Approximate values: calculated results with some random noise added.

Property: Schottky barrier to the conduction band; system: a Pd(111) coating on WO3(010); approximate r2SCAN+rVV10 with HSE06 band edges value: 0.1 eV.
The approximate DFT-r2SCAN number for the E(d = 4.31 Å) − E(nearest pair) for q = +1 (lowest found) of gallium at the aluminum position paired with hafnium at the aluminum position in theta-Al2O3 is -0.1 eV.
The short answer is that the approximate r2SCAN+rVV10 with HSE06 band edges conduction band discontinuity ΔEc (positive if higher in AlF3) for an AlF3(10-14) [R-3c]/SrCN2(01-12) [R-3m] heterostructure is about 0.8 eV.
As for a SiSe2(110) [Ibam]/ZnS(110) [F-43m] heterostructure, the valence band discontinuity ΔEv (positive if higher in SiSe2) with approximate r2SCAN+rVV10 with HSE06 band edges comes out at -0.20 eV.
The approximate DFT-HSE06 charge-state transition level (1-/1+) referenced to the VBM for Y on La's site next to Zr on La's site in hexagonal La2O3 (P-3m1) is about 4.8 eV.
